| Crystal | Method | Remark | Result |
|---|---|---|---|
| In₀.₃₇₅Al₀.₆₂₅As₀.₁₂₅P₀.₈₇₅/In₀.₈₇₅Ga₀.₁₂₅As₀.₃₁₂₅P₀.₆₈₇₅ heterojunction grown on In₀.₇₅Al₀.₂₅As(110) | ML-HSE06 + spin-orbit coupling | this method failed a lab check | Ev(In₀.₃₇₅Al₀.₆₂₅As₀.₁₂₅P₀.₈₇₅) - Ev(In₀.₈₇₅Ga₀.₁₂₅As₀.₃₁₂₅P₀.₆₈₇₅) -0.18 eV |
| In₀.₅Al₀.₃₇₅Ga₀.₁₂₅As/Al₀.₆₈₇₅Ga₀.₃₁₂₅As₀.₅Sb₀.₅ heterojunction grown on InAs(001) | ML-HSE06 + spin-orbit coupling | this method failed a lab check | Ev(In₀.₅Al₀.₃₇₅Ga₀.₁₂₅As) - Ev(Al₀.₆₈₇₅Ga₀.₃₁₂₅As₀.₅Sb₀.₅) -0.20 eV |
| In₀.₇₅Ga₀.₂₅As₀.₇₅Sb₀.₂₅/In₀.₁₂₅Al₀.₇₅Ga₀.₁₂₅Sb heterojunction grown on GaSb(001) | ML-HSE06 + spin-orbit coupling | this method failed a lab check | Ev(In₀.₇₅Ga₀.₂₅As₀.₇₅Sb₀.₂₅) - Ev(In₀.₁₂₅Al₀.₇₅Ga₀.₁₂₅Sb) -0.11 eV |
| InAs/In0.3125Al0.6875As0.3125Sb0.6875 on In0.6875Ga0.3125As(001) | ML-HSE06 + spin-orbit coupling | this method failed a lab check | Ev(InAs) - Ev(In₀.₃₁₂₅Al₀.₆₈₇₅As₀.₃₁₂₅Sb₀.₆₈₇₅) -0.29 eV |
| SiGe (87.5% Ge)/GaAsP (25% P) heterojunction grown on Ge(001) | ML-HSE06 + spin-orbit coupling | this method failed a lab check | Ev(Si₀.₁₂₅Ge₀.₈₇₅) - Ev(GaAs₀.₇₅P₀.₂₅) 0.51 eV |
| SiGe (37.5% Ge)/SiGe (18.75% Ge) heterojunction grown on Si₀.₇₅Ge₀.₂₅(001) | ML-HSE06 + spin-orbit coupling | this method failed a lab check | Ev(Si₀.₆₂₅Ge₀.₃₇₅) - Ev(Si₀.₈₁₂₅Ge₀.₁₈₇₅) 0.17 eV |
| In0.625Al0.375As0.9375Sb0.0625/MgSe0.25Te0.75 on InAs(110) | ML-HSE06 + spin-orbit coupling | this method failed a lab check | Ev(In₀.₆₂₅Al₀.₃₇₅As₀.₉₃₇₅Sb₀.₀₆₂₅) - Ev(MgSe₀.₂₅Te₀.₇₅) 0.80 eV |
| InGaSb (31.25% In)/InAlSb (6.25% In) heterojunction grown on InAs₀.₁₂₅P₀.₈₇₅(110) | ML-HSE06 + spin-orbit coupling | this method failed a lab check | Ev(In₀.₃₁₂₅Ga₀.₆₈₇₅Sb) - Ev(In₀.₀₆₂₅Al₀.₉₃₇₅Sb) 0.51 eV |
| CdSe/In₀.₀₆₂₅Al₀.₃₁₂₅Ga₀.₆₂₅As heterojunction grown on In₀.₆₂₅Al₀.₃₇₅As(001) | ML-HSE06 + spin-orbit coupling | this method failed a lab check | Ev(CdSe) - Ev(In₀.₀₆₂₅Al₀.₃₁₂₅Ga₀.₆₂₅As) -0.75 eV |
| ZnMgTe (56.25% Zn)/In₀.₅₆₂₅Al₀.₁₈₇₅Ga₀.₂₅As heterojunction grown on InAs(001) | ML-HSE06 + spin-orbit coupling | this method failed a lab check | Ev(Zn₀.₅₆₂₅Mg₀.₄₃₇₅Te) - Ev(In₀.₅₆₂₅Al₀.₁₈₇₅Ga₀.₂₅As) -0.35 eV |
| GaAs/In₀.₁₂₅Al₀.₈₁₂₅Ga₀.₀₆₂₅P heterojunction grown on GaAs(110) | ML-HSE06 + spin-orbit coupling | this method failed a lab check | Ev(GaAs) - Ev(In₀.₁₂₅Al₀.₈₁₂₅Ga₀.₀₆₂₅P) 0.84 eV |
| In0.25Al0.75As0.9375P0.0625/Zn0.75Mg0.25Se0.4375Te0.5625 on GaP(001) | ML-HSE06 + spin-orbit coupling | this method failed a lab check | Ev(In₀.₂₅Al₀.₇₅As₀.₉₃₇₅P₀.₀₆₂₅) - Ev(Zn₀.₇₅Mg₀.₂₅Se₀.₄₃₇₅Te₀.₅₆₂₅) -0.08 eV |
| Al0.4375Ga0.5625N/Cd0.1875Zn0.8125O on ZnO(0001) | ML-HSE06 + spin-orbit coupling | this method failed a lab check | Ev(Al₀.₄₃₇₅Ga₀.₅₆₂₅N) - Ev(Cd₀.₁₈₇₅Zn₀.₈₁₂₅O) -0.33 eV |
| Al₀.₈₇₅Ga₀.₁₂₅As₀.₃₁₂₅P₀.₆₈₇₅/AlP heterojunction grown on Al₀.₀₆₂₅Ga₀.₉₃₇₅P(001) | ML-HSE06 + spin-orbit coupling | this method failed a lab check | Ev(Al₀.₈₇₅Ga₀.₁₂₅As₀.₃₁₂₅P₀.₆₈₇₅) - Ev(AlP) 0.37 eV |
| ZnTe/InAsSb (50% Sb) heterojunction grown on GaSb(110) | ML-HSE06 + spin-orbit coupling | this method failed a lab check | Ev(ZnTe) - Ev(InAs₀.₅Sb₀.₅) -0.66 eV |
| In0.0625Ga0.9375N/In0.3125Al0.4375Ga0.25N on AlN(0001) | ML-HSE06 + spin-orbit coupling | this method failed a lab check | Ev(In₀.₀₆₂₅Ga₀.₉₃₇₅N) - Ev(In₀.₃₁₂₅Al₀.₄₃₇₅Ga₀.₂₅N) -0.05 eV |
| Si0.25Ge0.75/Si0.90625Sn0.09375 on Si0.5Ge0.5(001) | ML-HSE06 + spin-orbit coupling | this method failed a lab check | Ev(Si₀.₂₅Ge₀.₇₅) - Ev(Si₀.₉₀₆₂₅Sn₀.₀₉₃₇₅) 0.39 eV |
| In₀.₇₅Ga₀.₂₅As₀.₃₁₂₅P₀.₆₈₇₅/Cd₀.₈₇₅Mg₀.₁₂₅S₀.₈₁₂₅Te₀.₁₈₇₅ heterojunction grown on GaAs(001) | ML-HSE06 + spin-orbit coupling | this method failed a lab check | Ev(In₀.₇₅Ga₀.₂₅As₀.₃₁₂₅P₀.₆₈₇₅) - Ev(Cd₀.₈₇₅Mg₀.₁₂₅S₀.₈₁₂₅Te₀.₁₈₇₅) 0.59 eV |
| Si/Ge0.90625Sn0.09375 on Si0.15625Ge0.84375(001) | ML-HSE06 + spin-orbit coupling | this method failed a lab check | Ev(Si) - Ev(Ge₀.₉₀₆₂₅Sn₀.₀₉₃₇₅) -0.82 eV |
| GaAs/In₀.₄₃₇₅Al₀.₅₆₂₅As₀.₂₅P₀.₇₅ heterojunction grown on Al₀.₂₅Ga₀.₇₅P(001) | ML-HSE06 + spin-orbit coupling | this method failed a lab check | Ev(GaAs) - Ev(In₀.₄₃₇₅Al₀.₅₆₂₅As₀.₂₅P₀.₇₅) 0.65 eV |
| Al₀.₅Ga₀.₅As₀.₀₆₂₅P₀.₉₃₇₅/In₀.₃₇₅Al₀.₆₂₅As₀.₉₃₇₅Sb₀.₀₆₂₅ heterojunction grown on In₀.₃₇₅Al₀.₆₂₅As(001) | ML-HSE06 + spin-orbit coupling | this method failed a lab check | Ev(Al₀.₅Ga₀.₅As₀.₀₆₂₅P₀.₉₃₇₅) - Ev(In₀.₃₇₅Al₀.₆₂₅As₀.₉₃₇₅Sb₀.₀₆₂₅) -0.16 eV |
| In₀.₆₂₅Al₀.₁₈₇₅Ga₀.₁₈₇₅As/HgZnS (50% Hg) heterojunction grown on InAs(001) | ML-HSE06 + spin-orbit coupling | this method failed a lab check | Ev(In₀.₆₂₅Al₀.₁₈₇₅Ga₀.₁₈₇₅As) - Ev(Hg₀.₅Zn₀.₅S) 0.55 eV |
| InP0.5625Sb0.4375/InAs on InAs(001) | ML-HSE06 + spin-orbit coupling | this method failed a lab check | Ev(InP₀.₅₆₂₅Sb₀.₄₃₇₅) - Ev(InAs) 0.25 eV |
| In0.125Al0.875As/AlAs0.625P0.375 on GaAs(110) | ML-HSE06 + spin-orbit coupling | this method failed a lab check | Ev(In₀.₁₂₅Al₀.₈₇₅As) - Ev(AlAs₀.₆₂₅P₀.₃₇₅) 0.28 eV |
| GaSb/CdMgSe (12.5% Cd) heterojunction grown on ZnTe(001) | ML-HSE06 + spin-orbit coupling | this method failed a lab check | Ev(GaSb) - Ev(Cd₀.₁₂₅Mg₀.₈₇₅Se) 2.21 eV |
| In0.0625Ga0.9375As/In0.875Ga0.125As on Ge(110) | ML-HSE06 + spin-orbit coupling | this method failed a lab check | Ev(In₀.₀₆₂₅Ga₀.₉₃₇₅As) - Ev(In₀.₈₇₅Ga₀.₁₂₅As) -0.34 eV |
| AlGaAs (50% Al)/GaAsSb (43.75% Sb) heterojunction grown on GaSb(001) | ML-HSE06 + spin-orbit coupling | this method failed a lab check | Ev(Al₀.₅Ga₀.₅As) - Ev(GaAs₀.₅₆₂₅Sb₀.₄₃₇₅) -0.39 eV |
| ZnSTe (81.25% Te)/InAlAs (62.5% In) heterojunction grown on In₀.₈₇₅Al₀.₁₂₅As(001) | ML-HSE06 + spin-orbit coupling | this method failed a lab check | Ev(ZnS₀.₁₈₇₅Te₀.₈₁₂₅) - Ev(In₀.₆₂₅Al₀.₃₇₅As) -0.02 eV |
| HgZnSe (12.5% Hg)/In₀.₁₈₇₅Al₀.₀₆₂₅Ga₀.₇₅As₀.₈₁₂₅P₀.₁₈₇₅ heterojunction grown on In₀.₂₅Al₀.₂₅Ga₀.₅As₀.₃₁₂₅P₀.₆₈₇₅(001) | ML-HSE06 + spin-orbit coupling | this method failed a lab check | Ev(Hg₀.₁₂₅Zn₀.₈₇₅Se) - Ev(In₀.₁₈₇₅Al₀.₀₆₂₅Ga₀.₇₅As₀.₈₁₂₅P₀.₁₈₇₅) -0.63 eV |
| In₀.₈₁₂₅Ga₀.₁₈₇₅As₀.₆₈₇₅P₀.₃₁₂₅/HgMgSe (25% Hg) heterojunction grown on InP(001) | ML-HSE06 + spin-orbit coupling | this method failed a lab check | Ev(In₀.₈₁₂₅Ga₀.₁₈₇₅As₀.₆₈₇₅P₀.₃₁₂₅) - Ev(Hg₀.₂₅Mg₀.₇₅Se) 1.04 eV |
| AlSb/InPSb (18.75% Sb) heterojunction grown on In₀.₁₂₅Al₀.₈₇₅Sb(001) | ML-HSE06 + spin-orbit coupling | this method failed a lab check | Ev(AlSb) - Ev(InP₀.₈₁₂₅Sb₀.₁₈₇₅) 0.06 eV |
| Hg₀.₅₆₂₅Zn₀.₁₈₇₅Cd₀.₂₅S₀.₇₅Se₀.₂₅/InAlAs (62.5% In) heterojunction grown on InP(001) | ML-HSE06 + spin-orbit coupling | this method failed a lab check | Ev(Hg₀.₅₆₂₅Zn₀.₁₈₇₅Cd₀.₂₅S₀.₇₅Se₀.₂₅) - Ev(In₀.₆₂₅Al₀.₃₇₅As) -0.57 eV |